None of the values below was calculated or measured; each is a machine-learned estimate of what the named method would yield. Some random noise has been added.

Turning to Mo(110) on β-YF3-type YF3(010) with O at a coverage of 0.42 ML between them (remark: this method failed a lab check: a work of adhesion's change between two substrates), the estimated r2SCAN+rVV10 relaxed work of separation (cost per unit area of detaching the film, with the impurity on the more favourable face) amounts to 0.6 J/m2.
With exchange and correlation described by estimated r2SCAN, the relaxed work of adhesion for Ru(0001) on HfO2(001) (baddeleyite structure) with Zr impurities at 5.1e14 cm⁻² trapped beneath the film (remark: not checked against measurements) is 1.8 J/m².
The estimated r2SCAN+rVV10 value of the relaxed adhesion energy (work per area to split the interface, minimized over which surface keeps the impurity) for Ni(001)/Mg-ended KMgF3(001) (cubic perovskite structure) with Al at a coverage of 0.31 ML between film and substrate (remark: this method failed a lab check: a work of adhesion's change between two substrates) is 0.9 J/m².
Applied to Sb(0001) in contact with La2SiO5(100) (X1 oxyorthosilicate structure) across an interface containing 1.17 ML of F (remark: this method failed a lab check: a work of adhesion's change between two substrates), estimated r2SCAN+rVV10 gives the relaxed work of separation as 1.0 J/m².
The table lists the estimated r2SCAN+rVV10 relaxed separation work for a layer of Re(0001) on a substrate of MgWO4(-111) (wolframite structure) with 4.5 atoms/nm² of S sandwiched between them (remark: this method failed a lab check: a work of adhesion's change between two substrates) as 0.5 J/m².
With the estimated r2SCAN functional, the work of separation (relaxed separated slabs minus the joined interface, per unit area, with the impurity on its preferred side) for the interface between Cu(111) and rutile-type TiO2(110) containing 9.1e14 atoms/cm² of C (remark: not checked against measurements) works out to 0.9 J/m².
What does estimated r2SCAN give for the relaxed adhesion energy (work per area to split the interface, minimized over which surface keeps the impurity) of Au(111) deposited over 12.1 Cl atoms per square nanometre on YOF(0001) (rhombohedral oxyfluoride structure) (remark: not checked against measurements)? about 0.12 J/m2.
Evaluating the separation energy per unit area (after relaxation, impurity kept on the side that minimizes the energy) for TiAl(101) deposited over H impurities at 1.1e15 cm⁻² on YF3(010) (β-YF3 structure) (remark: not checked against measurements) with estimated r2SCAN gives 0.1 J/m².
The value we adopt for the estimated r2SCAN relaxed adhesion energy (work per area to split the interface, minimized over which surface keeps the impurity) of a layer of Mo(110) on a substrate of rhombohedral perovskite-type LaAlO3(10-14) with N at 11.1 atoms per nm² sandwiched between them (remark: not checked against measurements) is 1.11 J/m².
What does estimated r2SCAN give for the relaxed work of separation of In(101) deposited over an amount of C equivalent to 0.29 ML on N-ended tungsten carbide-type TaN(0001) (remark: not checked against measurements)? 1.8 J/m².
This section concerns the Cu(111)/molybdenum disilicide-type WSi2(001) boundary decorated with an amount of Mn equivalent to 0.40 ML (remark: this method has passed no lab check, and failed one on pairs that react), whose relaxed adhesion energy (work per area to split the interface, minimized over which surface keeps the impurity) in estimated r2SCAN+rVV10 is 3.49 J/m².
Here the separation energy per unit area (after relaxation, impurity kept on the side that minimizes the energy) for the Pt(111)/α-cristobalite-type SiO2(001) interface after the addition of 1.1e15 H atoms per square centimetre (remark: not checked against measurements) is given by estimated r2SCAN as 1.0 J/m².
For the relaxed separation work (lower of the values for leaving the impurity on the film or on the substrate) for a layer of CuPd(110) on a substrate of RuO2(100) (rutile structure) with Al at 3.1 atoms per nm² sandwiched between them (remark: this method has passed no lab check, and failed one on pairs that react), the estimated r2SCAN+rVV10 value is about 1.6 J/m2.
Estimated r2SCAN puts the separation energy per unit area (after relaxation, impurity kept on the side that minimizes the energy) for MoSi2(101) (molybdenum disilicide structure) coated with Al(111), with H at a dose of 1.2e15 cm^-2 at the boundary (remark: not checked against measurements) at 0.9 J/m2.
